Machine-learning estimates, not calculations

ML-predicted r2SCAN+rVV10 gives fcc Pd (110)/rhombohedral Ga2O3 (0001) (remark: this method failed a lab check: work of separation) a work of separation of 1.49 J/m².
ML-predicted r2SCAN+rVV10 predicts that L12 Ni3Si (100)/orthorhombic HfSi2 (021) has a work of separation of 4.5 J/m².